Calculated results with some random noise added

crystal; space group; system; functional; remark; result
wurtzite gallium nitride; P6_3mc, No. 186; manganese–zinc complex (Mn_{Ga}–Zn_{Ga}); approximate HSE; -; binding energy (positive if they attract) (Fermi level at the valence band's top) 0.29 eV
monoclinic ZrO2; P21/c; Ga on Zr's site next to Si on Zr's site; approximate HSE; "some electrons of Ga_Zr–Si_Zr(-3) may be the host's own; the host may rearrange around Ga_Zr–Si_Zr(-3)"; transition level below conduction band (-1/-3) 0.36 eV
baddeleyite-type hafnium oxide; -; barium–carbon complex (Ba_{Hf}–C_{O}); approximate HSE; -; binding energy (positive if they attract) (Ba_Hf(-2) + C_O(-2) → Ba_Hf–C_O(-4)) -1.97 eV
4H-SiC; P63mc; Al on Si's site next to Cl on C's site; approximate HSE; -; transition level above valence band (+2/+1) 2.2 eV
diamond cubic silicon; Fd-3m, No. 227; antimony–carbon complex (Sb_{Si}–C_{i}); approximate HSE; -; binding energy (positive if they attract) (Fermi level at mid-gap) 0.66 eV